# ML estimates for known or invented materials

We ran ML-r2SCAN+rVV10 and PBEsol+U on C14H15Cl2NS (space group P-1) and found that its ν of the strongest IR band is 1891 cm⁻¹.
When K4Mg3MnF12 (space group P1) is calculated with ML-r2SCAN+U and HSE06, the ν of the strongest IR band is 416 cm⁻¹.
When SrCu2F8 (space group I422) is calculated with ML-DFT (r2SCAN), the ν of the strongest IR band is 646 cm⁻¹.
When Ni(OH)F (space group P212121) is calculated with ML-DFT (r2SCAN), the ν of the strongest IR band is 2186 cm⁻¹.
We ran ML-DFT (r2SCAN) on BeSiO3 (space group Ibam) and found that its ν of the strongest IR band is 946 cm⁻¹.
We ran ML-r2SCAN and HSE06 on Ag2MnGeTe4 (space group I-4) and found that its ν of the strongest IR band is 206 cm⁻¹.
When MgZnSi2P4 (space group I-4) is calculated with ML-DFT (r2SCAN), the ν of the strongest IR band is 480 cm⁻¹.
We ran ML-DFT (r2SCAN) on SrCu2P2S6 (space group P-1) and found that its ν of the strongest IR band is 573 cm⁻¹.
We ran ML-DFT (r2SCAN) on RhScTe (space group P213) and found that its ν of the strongest IR band is 213 cm⁻¹.
We ran ML-DFT (r2SCAN) on Na2Y6As2Se2O11 (space group P1) and found that its ν of the strongest IR band is 433 cm⁻¹.
When CH2O2F2 (space group C2/c) is calculated with ML-DFT (r2SCAN), the ν of the strongest IR band is 3006 cm⁻¹.
When Li2Te2O7 (space group Imma) is calculated with ML-DFT (r2SCAN), the ν of the strongest IR band is 583 cm⁻¹.
We ran ML-DFT (r2SCAN) on CaAu5O7Cl3 (space group Cmc21) and found that its ν of the strongest IR band is 654 cm⁻¹.
We ran ML-DFT (r2SCAN) on CsRbSc2O4 (space group P4mm) and found that its ν of the strongest IR band is 427 cm⁻¹.
When Li5PSe4F2 (space group Amm2) is calculated with ML-DFT (r2SCAN), the ν of the strongest IR band is 438 cm⁻¹.
We ran ML-r2SCAN+U and HSE06 on CaSr2O4 (space group P63/mmc) and found that its ν of the strongest IR band is 223 cm⁻¹.
We ran ML-DFT (r2SCAN) on EuY7W16O44 (space group C2/c) and found that its ν of the strongest IR band is 491 cm⁻¹.
We ran ML-r2SCAN+rVV10 and PBEsol+U on SrMgMnTe3 (space group Cmcm) and found that its ν of the strongest IR band is 152 cm⁻¹.
When Ba5AlGaS4O4 (space group I4/mmm) is calculated with ML-DFT (r2SCAN), the ν of the strongest IR band is 353 cm⁻¹.
When Rb4Au2Br3Cl3 (space group P-3) is calculated with ML-r2SCAN+rVV10 and r2SCAN, the ν of the strongest IR band is 168 cm⁻¹.
We ran ML-DFT (r2SCAN) on MgZrTeO6 (space group P-31c) and found that its ν of the strongest IR band is 440 cm⁻¹.
We ran ML-r2SCAN and HSE06 on Ba3CuScZrO7 (space group P4/nmm) and found that its ν of the strongest IR band is 318 cm⁻¹.
We ran ML-r2SCAN+rVV10 and r2SCAN on Tl3SnHg2Br9 (space group Pm-3m) and found that its ν of the strongest IR band is 102 cm⁻¹.
We ran ML-r2SCAN+rVV10 and r2SCAN on Cd2In2Se5 (space group P21) and found that its ν of the strongest IR band is 184 cm⁻¹.
When BaCa2PbSeS3 (space group Cm) is calculated with ML-r2SCAN+rVV10 and r2SCAN, the ν of the strongest IR band is 166 cm⁻¹.
We ran ML-r2SCAN+rVV10 and r2SCAN on KPbYBr6 (space group P-1) and found that its ν of the strongest IR band is 160 cm⁻¹.
We ran ML-DFT (r2SCAN) on RbMnH3Br3F8 (space group R-3c) and found that its ν of the strongest IR band is 2544 cm⁻¹.
We ran ML-DFT (r2SCAN) on Li2MgGeO4 (space group Pmn21) and found that its ν of the strongest IR band is 641 cm⁻¹.
We ran ML-DFT (r2SCAN) on InV3O9 (space group C2/c) and found that its ν of the strongest IR band is 775 cm⁻¹.
We ran ML-DFT (r2SCAN) on Mn2MgWO6 (space group P21/c) and found that its ν of the strongest IR band is 421 cm⁻¹.
When SrYGa3O7 (space group Cmm2) is calculated with ML-DFT (r2SCAN), the ν of the strongest IR band is 583 cm⁻¹.
We ran ML-DFT (r2SCAN) on CaMg4S5 (space group C2/m) and found that its ν of the strongest IR band is 237 cm⁻¹.